Estimates for ideal, clean interfaces

We ran ML-predicted r2SCAN+rVV10 on Al(110) grown on CeO2(110) (remark: this method failed a lab check: work of separation) and found that its work of separation is 2.5 J/m².